Read every value below as a machine-learned estimate of what the stated method would give, not as a calculation or measurement. Some random noise has been added.

ML-estimated HSE06 predicts the binding energy for a defect pair in silicon with an extra Nb atom between lattice sites next to the O interstitial (remark: all defects neutral) to be 0.5 eV.
The impurity-modified work of separation obtained with ML-estimated r2SCAN+rVV10 for Nb(110) on LiTaO3(10-10) (lithium niobate structure) with S at an areal density of 9.9 nm^-2 where the two meet (remark: this method failed a lab check: a work of adhesion's change between two substrates) is 0.3 J/m2.
For the Hf-on-Ge substitution and substitutional Cl side by side in Ge (remark: all defects neutral), ML-estimated HSE06 gives the defect-pair binding energy as 2.6 eV.
The ML-estimated HSE06 data give the total vacancy-dopant binding energy for the Sb2SnV cluster in Si (Fd-3m) (remark: all defects neutral) as 4.21 eV.
For reference, the ML-estimated r2SCAN+rVV10 work of separation after relaxation for Sc(0001) on sinoite-type Si2N2O(110) with N at an areal density of 13.9 nm^-2 trapped beneath the film (remark: this method failed its lab check) is 1.7 J/m².
Based on ML-estimated HSE06, the attachment energy (one extra neutral interstitial joining a neutral cluster, positive if bound) for an interstitial Fe atom bound to a monovacancy with two Zn substituted in its first shell in Si is estimated at about 2.58 eV.
As for a layer of Cu(111) on a substrate of Ta-ended ε-Fe2N-type Ta2N(0001) with 2.8e14 atoms/cm² of F sandwiched between them (remark: not checked against measurements), the relaxed work of adhesion with ML-estimated r2SCAN comes out at 2.54 J/m².
The short answer is that the ML-estimated r2SCAN interface segregation energy (referenced to the dopant inside the semiconductor, negative if the best interface site attracts it) for Nb3Ge (A15) on SiGe(110) with substitutional Ga on the Si site at the interface (remark: an idealized interface) is -0.5 eV.
Based on ML-estimated HSE06, the complex binding energy (sum of the two neutral formation energies minus that of the neutral pair) for the Ta interstitial in the first coordination shell of one C atom in place of a host Sn atom in SnO2 (P42/mnm) is estimated at 3.92 eV.
For Fe(110) on NaCl(110) (rock salt structure) with 9.1 atoms of H per square nanometre where the two meet (remark: this method failed a lab check: a work of adhesion's change between two substrates), we find the ML-estimated r2SCAN+rVV10 relaxed adhesion energy (work per area to split the interface, minimized over which surface keeps the impurity) to be 0.4 J/m2.
The predicted defect-pair binding energy (all species neutral, positive for attraction) for a single Ag interstitial next to substitutional F on the Se site in ZnSe (F-43m), using ML-estimated HSE06, is 0.61 eV.
Applied to a layer of Mo(110) on a substrate of β-YF3-type YF3(010) with a sheet density of 1.4e15 Cl atoms per cm² sandwiched between them (remark: this method failed a lab check: a work of adhesion's change between two substrates), ML-estimated r2SCAN+rVV10 gives the relaxed work of separation as 0.6 J/m2.
